compound, symmetry, method, conduction-band effective mass [m_0]
CsNbF₆, #148, ML-DFT-r2SCAN, 33
Sr₂In₃PaN₆, #12, ML-DFT-r2SCAN, 0.29
Rb2SnCl4F2, C2/m, ML-r2SCAN+rVV10, 0.73
Mg₂GeS₄, #14, ML-DFT-r2SCAN, 0.77
La6Pt6Se2O21, P1, ML-DFT-r2SCAN, 2.9
ScICl, #12, ML-r2SCAN+rVV10, 2.23
K₂IrCuH₆, #9, ML-DFT-r2SCAN, 0.82
Cs₃MoH₇, #127, ML-DFT-r2SCAN, 1.67